# A fitted model's guesses (not calculations)

Al<sub>3</sub>Pt on a-HfSiO<sub>4</sub> | ML-DFT-r2SCAN (remark: a learned potential made the glass; this method failed a lab check) | effective work function (EWF): 3.95 eV
FrTi(CO3)(PO4) in P21 | ML-DFT-r2SCAN | predicted bandgap energy: 3.29 eV
Ni(NO3)2 in P-3, (0001) surface | ML-r2SCAN+D4 | ionization potential (IP): 7.22 eV
YPd in Pnma | ML-DFT-r2SCAN | orientation-averaged linear expansion coefficient α(300 K): 11.4 10⁻⁶/K
NaPr2VSe2 in R-3m, neutral Se vacancy, Se-rich | ML-DFT-r2SCAN | ΔE<sub>f</sub>: 4.73 eV
Eu<sub>2</sub>CF<sub>2</sub> in Cm | ML-DFT-r2SCAN | formation energy per atom: -2.46 eV per atom
Li<sub>3</sub>FeGeO<sub>5</sub> in Pna2<sub>1</sub> | ML-r2SCAN+U | modulus of rigidity: 40.6 GPa
C<sub>9</sub>H<sub>9</sub>N<sub>3</sub>O<sub>2</sub>S<sub>2</sub> in P-1 | ML-DFT-HSE06 | predicted bandgap energy: 3.30 eV
Fm-3m NaI(110) on P-3m1 Ho2O2Se(0001) | ML-r2SCAN+rVV10 with HSE06 band edges (remark: 4f levels left out) | valence band offset ΔE<sub>v</sub> (positive if lower in the substrate): -1.25 eV
ordered WSe<sub>0.5</sub>S<sub>1.5</sub> in Pm | ML-r2SCAN+rVV10, quasi-harmonic to first order | average linear CTE at 300 K (r2SCAN): 7.0 10⁻⁶/K
C5H7NO5S in P21/c | ML-DFT-r2SCAN | bulk modulus K: 17.5 GPa
BaNbSbO<sub>6</sub> in P-31c | ML-r2SCAN, with HSE06's ε∞ | static k value: 14.1
amorphous Al49Zr35Hf13Y3 oxynitride with 46% N | ML-r2SCAN with HSE06's shift (remark: a learned potential made the glass; this method failed a lab check) | predicted optical band gap (Tauc): 3.54 eV
Y<sub>2</sub>NiO<sub>4</sub> in Cmce, Ni vacancy migration, ion charge: 2, path: the easiest | ML-HSE06 on a learned potential's paths | migration barrier: 3.59 eV
LiTi2Ga2P2Au3 in P21/c | ML-r2SCAN, quasi-harmonic to first order | average linear CTE at 300 K (r2SCAN): 15.7 10⁻⁶/K
a-Bi<sub>0.6</sub>Ga<sub>0.4</sub>O<sub>1.5</sub>/InAlAs<sub>2</sub> | ML-r2SCAN with hybrid band edges (remark: a learned potential made the glass; this method failed a lab check) | electron barrier height: 0.38 eV